Learned estimates of DFT results for known or invented materials (not calculations).

According to ML-DFT-r2SCAN, tetragonal Mg3P8PtSi4 in P-4, No. 81 has a hole mass of 0.91 m_e. According to ML-r2SCAN+rVV10, triclinic C28Cl36N2O4S2 in P-1, No. 2 has a hole mass of 10.2 m_e. At the ML-HSE06 with spin-orbit coupling where it matters, averaged at 300 K, over all directions level, orthorhombic AgAlCdSe3 in C222, No. 21 (carriers: holes) shows a mean hole mass in HSE06 of 0.92 mₑ. At the ML-DFT-r2SCAN level, monoclinic AsIn3Te3 in Cm, No. 8 shows a hole mass of 0.50 m_e. At the ML-r2SCAN+rVV10 level, triclinic B5H10N3O4Se in P-1, No. 2 shows a hole mass of 6.3 m_e. According to ML-r2SCAN+rVV10, Cs3V3InTeS9 in P-1 has a hole mass of 8.7 m_e. According to ML-r2SCAN+rVV10, C6H6AgBF4N4 in Pc has a hole mass of 3.4 m_e. According to ML-r2SCAN+rVV10, orthorhombic K2PtTe2 in Immm, No. 71 has a hole mass of 1.00 m_e. According to ML-r2SCAN+U, monoclinic CrGeHLiO5 in P21/c, No. 14 has a hole mass of 5.5 m_e. At the ML-DFT-r2SCAN level, rhombohedral K2O12SnTe3 in R-3m, No. 166 shows a hole mass of 3.3 m_e. At the ML-r2SCAN+rVV10 level, orthorhombic ClH8N4P in Pbcn, No. 60 shows a hole mass of 5.4 m_e. At the ML-DFT-r2SCAN level, IrSi3As2 in P1 shows a hole mass of 0.48 m_e. At the ML-HSE06 with spin-orbit coupling where it matters, averaged at 300 K, over all directions level, Ag2ZnSiTe4 in I-4 shows a mean hole mass in HSE06 of 0.44 mₑ. At the ML-DFT-r2SCAN level, monoclinic CsIrO2 in C2/c, No. 15 shows a hole mass of 2.01 m_e. According to ML-r2SCAN+U, triclinic Co3Ni2F12·12H2O in P-1, No. 2 has a hole mass of 27.5 m_e. At the ML-DFT-r2SCAN level, orthorhombic AlCuLa2S5 in Cmc21, No. 36 shows a hole mass of 1.06 m_e. At the ML-r2SCAN+rVV10 level, tetragonal Cd2OS in P42/mcm, No. 132 shows a hole mass of 0.84 m_e. According to ML-HSE06 with spin-orbit coupling where it matters, averaged at 300 K, over all directions, SrLi8Hf2S10 in P4/m (carriers: holes) has a mean hole mass in HSE06 of 1.11 mₑ. At the ML-DFT-r2SCAN level, tetragonal AsNa2NiS4 in I-4, No. 82 shows a hole mass of 4.6 m_e. At the ML-r2SCAN+rVV10 level, BaSrMnTe3 in Pnma shows a hole mass of 1.99 m_e. At the ML-r2SCAN+rVV10 level, monoclinic C4ClO4Re in P21/c, No. 14 shows a hole mass of 17.1 m_e. According to ML-DFT-r2SCAN, monoclinic AgAlAuHg4S8Y in P21/c, No. 14 has a hole mass of 1.49 m_e. At the ML-DFT-r2SCAN level, AgAuS3 in P21/c shows a hole mass of 0.87 m_e. According to ML-r2SCAN+rVV10, orthorhombic Be8Cl24H24PuSn7 in Pnma, No. 62 has a hole mass of 6.6 m_e.